orthorhombic O₂Sb (No. 62) was studied in ML-r²SCAN, where its energy of formation equals -1.40 eV/atom.